Estimates for ideal, clean interfaces

Crystal & Method & Work of separation [J/m2] \\
\hline
Fm-3m Ir(111) on P6/mmm TiB2(0001) & ML-predicted r2SCAN+rVV10 & 6.76 \\